Surrogate-model predictions

{"compound": "HfN (100) grown on Ba2ZnN2 (001)", "method": "surrogate r²SCAN+rVV10", "remark": "this method failed a lab check: work of separation", "work of separation (WoS) [J m⁻²]": 1.4}
{"compound": "Fm-3m Pd(111) on P3121 GeO2(10-10)", "method": "surrogate r²SCAN+rVV10", "remark": "this method failed a lab check: work of separation", "work of separation (WoS) [J m⁻²]": 2.5}
{"compound": "P-3m1 Ti2O(0001) on Pnnm Pd2B(010)", "method": "surrogate r²SCAN+rVV10", "work of separation (WoS) [J m⁻²]": 4.3}
{"compound": "DyH2 (110) grown on HfSiS (001)", "method": "surrogate r²SCAN+rVV10", "work of separation (WoS) [J m⁻²]": 1}
{"compound": "tetragonal YSi2 (101) grown on KSmS2 (10-11)", "method": "surrogate r²SCAN+rVV10", "remark": "this method failed a lab check: work of separation", "work of separation (WoS) [J m⁻²]": 1}
{"compound": "ZrTe2 (0001) grown on Be (0001)", "method": "surrogate r²SCAN+rVV10", "work of separation (WoS) [J m⁻²]": 0.4}
{"compound": "Ca (001)/WSi-terminated W5Si3 (110) (W5Si3 type)", "method": "surrogate r²SCAN+rVV10", "remark": "this method has passed no lab check, and failed one on pairs that react", "interfacial cleavage energy [J m⁻²]": 2.5}
{"compound": "LaRu2 (100) grown on TiN (100)", "method": "surrogate r²SCAN+rVV10", "work of separation (WoS) [J m⁻²]": 2.3}